A fitted model's guesses for materials that may not exist.

compound & functional & remark & electron barrier [eV] \\
\hline
MoRh3 on Ga2AsSb(001) & ML-r²SCAN with HSE06 band edges & this method failed a lab check & 0.20 \\
Zr2Pd on ZnO(0001) & ML-r²SCAN with HSE06 band edges & this method failed a lab check & -0.38 \\
gold diantimonide on diamond(111) & ML-r²SCAN with HSE06 band edges & this method failed a lab check & 4.05 \\
LaRu$_2$ on aluminum nitride (0001) & ML-r²SCAN with HSE06 band edges & this method failed a lab check & 2.65 \\
WRh$_3$ on indium phosphide (001) & ML-r²SCAN with HSE06 band edges & this method failed a lab check & 0.44 \\
RhBi$_2$ on gallium nitride (0001) & ML-r²SCAN with HSE06 band edges & this method failed a lab check & 0.60 \\
Y$_3$Si$_5$ on aluminum nitride (0001) & ML-r²SCAN with HSE06 band edges & this method failed a lab check & 2.38 \\
AuSn on Si(110) & ML-r²SCAN with HSE06 band edges & this method failed a lab check & 0.71 \\
Pd$_3$Pb on silicon(001), with Ge segregation & ML-r²SCAN with HSE06 band edges & this method failed a lab check & 0.59 \\
TaCo$_2$Ga on 3C-SiC(001) & ML-r²SCAN with HSE06 band edges & this method failed a lab check & 0.51 \\
La$_3$In on O-terminated diamond(111) & ML-r²SCAN with HSE06 band edges & this method failed a lab check & 4.38 \\
MgRh on AlGaSb2(001) & ML-r²SCAN with HSE06 band edges & this method failed a lab check & 0.49 \\
zirconium dodecaboride on boron arsenide (001) & ML-r²SCAN with HSE06 band edges & this method failed a lab check & 1.09 \\
TiRe on AlN(0001) & ML-r²SCAN with HSE06 band edges & this method failed a lab check & 2.31 \\
zirconium trialuminide on N-terminated diamond(110) & ML-r²SCAN with HSE06 band edges & this method failed a lab check & 2.50 \\
PdIn on aluminum antimonide (110) & ML-r²SCAN with HSE06 band edges & this method failed a lab check & 0.98 \\
CaGe on InGaAs$_2$(001) & ML-r²SCAN with HSE06 band edges & this method failed a lab check & -0.43 \\
ScGa$_2$ on gallium nitride (0001) & ML-r²SCAN with HSE06 band edges & this method failed a lab check & 0.72 \\
TaCr$_2$ on silicon(111), with S segregation & ML-r²SCAN with HSE06 band edges & this method failed a lab check & 0.45 \\
Zr$_2$Co on InAlP$_2$(110) & ML-r²SCAN with HSE06 band edges & this method failed a lab check & 0.90 \\
pentavanadium trisilicide on c-BN(001) & ML-r²SCAN with HSE06 band edges & this method failed a lab check & 3.08 \\
tungsten mononitride on zinc selenide (001) & ML-r²SCAN with HSE06 band edges & this method failed a lab check & 1.22 \\
ScPt$_3$ on α-Ga$_2$O$_3$(0001) & ML-r²SCAN with HSE06 band edges & this method failed a lab check & 0.56 \\
ZrZn$_2$ on zinc sulfide (110) & ML-r²SCAN with HSE06 band edges & this method failed a lab check & 1.24 \\
Pd5B2 on GaAs(001) & ML-r²SCAN with HSE06 band edges & this method failed a lab check & 0.72 \\
Zr$_2$Rh on zinc telluride (110) & ML-r²SCAN with HSE06 band edges & this method failed a lab check & 0.83 \\
ditantalum silicide on InGaAs$_2$(001) & ML-r²SCAN with HSE06 band edges & this method failed a lab check & -0.06 \\
niobium disilicide on zinc oxide (000-1) & ML-r²SCAN with HSE06 band edges & this method failed a lab check & 0.03 \\
BaSi$_6$ on Ga$_2$AsP(110) & ML-r²SCAN with HSE06 band edges & this method failed a lab check & 1.15 \\
titanium silicon carbide on diamond(111) & ML-r²SCAN with HSE06 band edges & this method failed a lab check & 4.44 \\
Nb$_3$In on Cd$_2$SeTe(110) & ML-r²SCAN with HSE06 band edges & this method failed a lab check & -0.18 \\
LaGe on AlGaSb2(001) & ML-r²SCAN with HSE06 band edges & this method failed a lab check & 0.16 \\